{"compound": "bilayer CrCu2Se4", "method": "ML-r2SCAN+rVV10", "remark": "this method failed a lab check", "ideal work of separation [J/m2]": 0.354}
{"compound": "two-layer MnBi2Se4 slab", "method": "ML-r2SCAN+rVV10", "remark": "this method failed a lab check", "ideal work of separation [J/m2]": 0.296}
{"compound": "two-layer CoNiTe4 slab", "method": "ML-r2SCAN+rVV10", "remark": "this method failed a lab check", "ideal work of separation [J/m2]": 0.713}
{"compound": "bilayer NiOSe", "method": "ML-r2SCAN+rVV10", "remark": "this method failed a lab check", "ideal work of separation [J/m2]": 0.403}
{"compound": "two-layer CoC2O2S2 slab", "method": "ML-r2SCAN+rVV10", "remark": "this method failed a lab check", "ideal work of separation [J/m2]": 0.213}
{"compound": "two-layer NbNi2Te3 slab", "method": "ML-r2SCAN+rVV10", "remark": "this method failed a lab check", "ideal work of separation [J/m2]": 0.357}
{"compound": "two-layer HfTiSe4 slab", "method": "ML-r2SCAN+rVV10", "remark": "this method failed a lab check", "ideal work of separation [J/m2]": 0.306}
{"compound": "two-layer ZrNbS4 slab", "method": "ML-r2SCAN+rVV10", "remark": "this method failed a lab check", "ideal work of separation [J/m2]": 0.328}
{"compound": "bilayer Al2NiSe4", "method": "ML-r2SCAN+rVV10", "remark": "this method failed a lab check", "ideal work of separation [J/m2]": 0.261}
{"compound": "bilayer AgBiSb2S6", "method": "ML-r2SCAN+rVV10", "remark": "this method failed a lab check", "ideal work of separation [J/m2]": 0.349}
{"compound": "two-layer PdS slab", "method": "ML-r2SCAN+rVV10", "remark": "this method failed a lab check", "ideal work of separation [J/m2]": 0.496}
{"compound": "two-layer Ni2BiSe2 slab", "method": "ML-r2SCAN+rVV10", "remark": "this method failed a lab check", "ideal work of separation [J/m2]": 0.483}
{"compound": "two-layer Ta2PtS7 slab", "method": "ML-r2SCAN+rVV10", "remark": "this method failed a lab check", "ideal work of separation [J/m2]": 0.319}
{"compound": "two-layer NbO2I slab", "method": "ML-r2SCAN+rVV10", "remark": "this method failed a lab check", "ideal work of separation [J/m2]": 0.267}
{"compound": "two-layer AlBr3 slab", "method": "ML-r2SCAN+rVV10", "remark": "this method failed a lab check", "ideal work of separation [J/m2]": 0.166}
{"compound": "two-layer TaNiTe5 slab", "method": "ML-r2SCAN+rVV10", "remark": "this method failed a lab check", "ideal work of separation [J/m2]": 0.347}